# Machine-learning estimates

We ran ML-r2SCAN on Zn11Pd3 in Immm and found that its predicted bandgap energy is 0.00 eV.